According to an ML model of a dielectric-dependent hybrid + spin-orbit coupling, YGaO3/K0.5Ag0.5Ta0.75Sb0.25O3 on SrTiO3(001) (remark: this method failed a lab check) has a conduction band step from YGaO₃ to K₀.₅Ag₀.₅Ta₀.₇₅Sb₀.₂₅O₃ of -1.91 eV.
At the ML model of a dielectric-dependent hybrid + spin-orbit coupling level, the barium stannate/potassium tantalate heterojunction, pseudomorphic on Sr₀.₅Pb₀.₅Hf₀.₅Sn₀.₅O₃(001) (remark: this method failed a lab check) shows a conduction band step from BaSnO₃ to KTaO₃ of 0.68 eV.